{"formula": "N4NiTi6", "sg": "I4/mmm", "xc": "ML-HSE", "predicted band gap [eV]": 0.0}
{"formula": "Cs3CrNb4(PO4)8", "sg": "P1", "xc": "ML-HSE", "predicted band gap [eV]": 2.4}
{"formula": "BeO4SiSr", "sg": "P4122", "xc": "ML-DD-r2SCANH", "predicted band gap [eV]": 8.2}
{"formula": "Ca2Hf2Ge3O12", "sg": "P21", "xc": "ML-HSE", "predicted band gap [eV]": 5.8}